Surrogate-model predictions

compound & theory & work of separation [J/m²] \\
\hline
P6$_{3}$/mmc Ti$_{3}$AlC$_{2}$(0001) with a Fm$\bar{3}$m LaTe(100) overlayer & estimated r2SCAN+rVV10 & 1.92 \\
Fm$\bar{3}$m SnF$_{3}$(100) with a Pnma LaAsTe(101) overlayer & estimated r2SCAN+rVV10 & 0.48 \\